Estimated by a model fitted to DFT

- polar orthorhombic HfO2, La_Hf substitution next to a Ni atom at an interstitial site: ML-predicted HSE06 (remark: shallow levels aren't counted) position of the 0/-1 level above the VBM 3.39 eV